Crystal & Space group & Method & Pugh's ductility index (B/G) \\
\hline
orthorhombic RhLaAuSn₃ & No. 63 & ML-r²SCAN & 2.7 \\